{"formula": "AgPS3", "sg": "C2/m", "case": "(20-1) surface", "xc": "ML-r2SCAN+rVV10", "surface energy [J/m²]": 0.20}
{"formula": "film of Pd (001) on TaN-terminated Ta2N (10−11) (ε-Fe2N structure)", "xc": "ML-r2SCAN+rVV10", "remark": "this method failed a lab check", "work of separation [J/m²]": 3.69}
{"formula": "triclinic ScAlGaN3 (scandium aluminum gallium nitride)", "sg": "P-1", "case": "Cr_Ga center", "xc": "ML-HSE", "remark": "further charges may be stable", "transition level above valence band (+1/0) [eV]": 2.26}
{"formula": "Pd alloyed with B (T = 600 K)", "xc": "ML-r²SCAN", "free energy of segregation to grain boundaries [eV]": -0.33}
{"formula": "a-Ta26.2Al7O48.8N18.1", "xc": "ML-r²SCAN", "remark": "a learned potential made the glass", "static dielectric constant": 19.5}
{"formula": "a-Ga-In-Si-Zn-O (cation ratio Ga:In:Si:Zn = 41:31:15:13)", "xc": "ML-r2SCAN+rVV10", "remark": "a learned potential made the glass", "formation energy [eV/atom]": -2.05}
{"formula": "orthorhombic LaGaSnGe (lanthanum gallium tin germanide)", "sg": "Pmmm", "case": "neutral V_Sn center, tin-rich environment", "xc": "ML-r²SCAN", "formation energy [eV]": 0.73}
{"formula": "orthorhombic rubidium arsenate (Rb3AsO4)", "sg": "Pnma", "case": "neutral V_O center, oxygen-rich environment", "xc": "ML-r²SCAN", "formation energy [eV]": 3.05}
{"formula": "film of largely disordered NiAg on ZrO2", "xc": "ML-r²SCAN", "remark": "a learned potential made the glass; this method failed a lab check", "effective work function [eV]": 4.17}
{"formula": "triclinic Na2HThO4·H2O", "sg": "P-1", "xc": "ML-r²SCAN", "electronic permittivity": 2.83}
{"formula": "Ru5Si3 (110)/Sr2In2O5 (100)", "xc": "ML-r2SCAN+rVV10 with HSE06 band edges", "remark": "this method failed a lab check", "electron barrier [eV]": 0.69}
{"formula": "RhO2/BeTe (001) metal-semiconductor junction", "xc": "ML-r2SCAN with HSE06 band edges", "remark": "this method failed a lab check", "electron barrier [eV]": 2.49}
{"formula": "rhombohedral intermetallic Mg2Ni3Rh", "sg": "R-3m", "case": "(10-11) facet", "xc": "ML-r²SCAN", "surface energy [J/m²]": 1.80}
{"formula": "NaZn24Ga6Bi2Sb3O44", "sg": "P4/nmm", "xc": "ML-r²SCAN", "mean electron effective mass [electron masses]": 0.36}
{"formula": "amorphous GeMgLaON (15.1 at.% Ge, 14.3 at.% Mg, 11.4 at.% La, 54.5 at.% O and 4.7 at.% N)", "xc": "ML-r²SCAN", "remark": "a learned potential made the glass", "formation energy [eV/atom]": -2.69}
{"formula": "rhombohedral BiNb3(PO4)6", "sg": "R3", "xc": "ML-r²SCAN", "hole mass [m_e]": 13.0}